Crystal, Space group, Case, Theory, Remark, Result
Mg2Zn3SeS4, Imm2, "Zn-on-Mg antisite, at the allowed chemical potentials that minimize its formation energy", ML-r2SCAN with HSE06 band edges, further charges may be stable, formation energy ΔEf with the Fermi level at the center of the bandgap -0.08 eV
CaTiO3, Pnma, interstitial H, "an ML model of the study of a defect (r2SCAN, against HSE06's band edges)", further charges may be stable, "defect formation energy for a midgap Fermi level, minimized over the allowed atomic chemical potentials 0.11 eV"
Sr4SbPO, I4mm, "P-on-Sb antisite, at the allowed chemical potentials that minimize its formation energy", ML-r2SCAN+rVV10 with HSE06 band edges, further charges may be stable, formation energy ΔEf with the Fermi level at the center of the bandgap 0.06 eV
Zn2Si2SbP3, C2, In on Zn's site, "an ML model of the study of a defect (r2SCAN, against HSE06's band edges)", further charges may be stable, "defect formation energy for a midgap Fermi level, minimized over the allowed atomic chemical potentials 0.42 eV"
Zn2V2O7, C2/c, "N-on-O substitution, at the allowed chemical potentials that minimize its formation energy", ML-r2SCAN with HSE06 band edges, further charges may be stable, formation energy ΔEf with the Fermi level at the center of the bandgap 3.45 eV
CaMg(AsO4)F, C2/c, "interstitial H, at the allowed chemical potentials that minimize its formation energy", ML-r2SCAN with HSE06 band edges, further charges may be stable, formation energy ΔEf with the Fermi level at the center of the bandgap 0.74 eV
ScSbSe3, P2_1/m, "Zr-on-Sc substitution, at the allowed chemical potentials that minimize its formation energy", ML-r2SCAN+rVV10 with HSE06 band edges, further charges may be stable, formation energy ΔEf with the Fermi level at the center of the bandgap 0.48 eV
Sr2EuSbO6, P2_1/c, "missing O atom, at the allowed chemical potentials that minimize its formation energy", ML-r2SCAN with HSE06 band edges, further charges may be stable, formation energy ΔEf with the Fermi level at the center of the bandgap 1.10 eV
TiS3, P2_1/m, interstitial Se, "an ML model of the study of a defect (r2SCAN+rVV10, against HSE06's band edges)", further charges may be stable, "defect formation energy for a midgap Fermi level, minimized over the allowed atomic chemical potentials 2.20 eV"
MgSi2Se5, I-42d, "Cl-on-Se substitution, at the allowed chemical potentials that minimize its formation energy", ML-r2SCAN+rVV10 with HSE06 band edges, further charges may be stable, formation energy ΔEf with the Fermi level at the center of the bandgap 1.26 eV
AgInSeS, Cc, "N on S's site, in the growth that favours it most", ML-r2SCAN+rVV10 with HSE06 band edges, further charges may be stable, formation energy ΔEf with the Fermi level at the center of the bandgap 3.47 eV
CdIn4As4S, R3m, "F-on-S substitution, at the allowed chemical potentials that minimize its formation energy", ML-r2SCAN+rVV10 with HSE06 band edges, further charges may be stable, formation energy ΔEf with the Fermi level at the center of the bandgap 0.74 eV
SrHfS3, Pmc2_1, "Ti-on-Sr substitution, at the allowed chemical potentials that minimize its formation energy", ML-r2SCAN+rVV10 with HSE06 band edges, further charges may be stable, formation energy ΔEf with the Fermi level at the center of the bandgap 0.47 eV
BaSi(PO4)2, C2/m, "N-on-O substitution, at the allowed chemical potentials that minimize its formation energy", ML-r2SCAN with HSE06 band edges, further charges may be stable, formation energy ΔEf with the Fermi level at the center of the bandgap 1.63 eV
Ge4TeS3, P-1, "interstitial Te, at the allowed chemical potentials that minimize its formation energy", ML-r2SCAN+rVV10 with HSE06 band edges, further charges may be stable, formation energy ΔEf with the Fermi level at the center of the bandgap 2.22 eV
BaHgO2, P6_322, K-on-Ba substitution, "an ML model of the study of a defect (r2SCAN+rVV10, against HSE06's band edges, with one trapped carrier's self-interaction removed)", further charges may be stable, "defect formation energy for a midgap Fermi level, minimized over the allowed atomic chemical potentials 0.49 eV"
Ba3MgP3, P2_1/c, "S-on-P substitution, at the allowed chemical potentials that minimize its formation energy", ML-r2SCAN+rVV10 with HSE06 band edges, further charges may be stable, formation energy ΔEf with the Fermi level at the center of the bandgap 0.67 eV
Ag2SO4, Fddd, "Li-on-Ag substitution, at the allowed chemical potentials that minimize its formation energy", ML-r2SCAN with HSE06 band edges, further charges may be stable, formation energy ΔEf with the Fermi level at the center of the bandgap 0.28 eV
BiTaO4, P-1, missing Bi atom, "an ML model of the study of a defect (r2SCAN, against HSE06's band edges)", further charges may be stable, "defect formation energy for a midgap Fermi level, minimized over the allowed atomic chemical potentials 0.77 eV"
Rb3AgF4, Pmn2_1, "missing F atom, at the allowed chemical potentials that minimize its formation energy", ML-r2SCAN with HSE06 band edges, further charges may be stable, formation energy ΔEf with the Fermi level at the center of the bandgap 1.21 eV
Sr2Ga2Te5, Cc, "interstitial Te, at the allowed chemical potentials that minimize its formation energy", ML-r2SCAN+rVV10 with HSE06 band edges, further charges may be stable, formation energy ΔEf with the Fermi level at the center of the bandgap 0.98 eV
Ba2VP3, Cmce, "Ba vacancy, in the growth that favours it most", ML-r2SCAN with HSE06 band edges, further charges may be stable, formation energy ΔEf with the Fermi level at the center of the bandgap 2.30 eV
Ge7MoSe16, P-6m2, "missing Mo atom, at the allowed chemical potentials that minimize its formation energy", ML-r2SCAN+rVV10 with HSE06 band edges, further charges may be stable, formation energy ΔEf with the Fermi level at the center of the bandgap 1.73 eV
Sb2Se3, C2/m, "As-on-Sb substitution, at the allowed chemical potentials that minimize its formation energy", ML-r2SCAN+rVV10 with HSE06 band edges, further charges may be stable, formation energy ΔEf with the Fermi level at the center of the bandgap 0.05 eV
InP, P63mc, "Zr on In's site, in the growth that favours it most", ML-r2SCAN+rVV10 with HSE06 band edges, further charges may be stable, formation energy ΔEf with the Fermi level at the center of the bandgap 1.80 eV
LaInSe2, R3m, "interstitial In, in the growth that favours it most", ML-r2SCAN+rVV10 with HSE06 band edges, further charges may be stable, formation energy ΔEf with the Fermi level at the center of the bandgap 0.93 eV
WO3, P2_1/c, "interstitial H, at the allowed chemical potentials that minimize its formation energy", ML-r2SCAN with HSE06 band edges, further charges may be stable, formation energy ΔEf with the Fermi level at the center of the bandgap -1.00 eV
MgTi2O5, Cmcm, "O vacancy, in the growth that favours it most", ML-r2SCAN with HSE06 band edges, further charges may be stable, formation energy ΔEf with the Fermi level at the center of the bandgap -1.30 eV
Cs2Au2Se3, C2/c, "missing Se atom, at the allowed chemical potentials that minimize its formation energy", ML-r2SCAN with HSE06 band edges, further charges may be stable, formation energy ΔEf with the Fermi level at the center of the bandgap 0.96 eV
CaBe7Sn8Sb4P12, Pmc2_1, O-on-P substitution, "an ML model of the study of a defect (r2SCAN, against HSE06's band edges)", further charges may be stable, "defect formation energy for a midgap Fermi level, minimized over the allowed atomic chemical potentials 2.82 eV"
CdCa2Se3, Cc, "F-on-Se substitution, at the allowed chemical potentials that minimize its formation energy", ML-r2SCAN with HSE06 band edges, further charges may be stable, formation energy ΔEf with the Fermi level at the center of the bandgap 1.13 eV
Ga4SnSb2Te, I-42m, interstitial H, "an ML model of the study of a defect (r2SCAN+rVV10, against HSE06's band edges)", further charges may be stable, "defect formation energy for a midgap Fermi level, minimized over the allowed atomic chemical potentials 1.76 eV"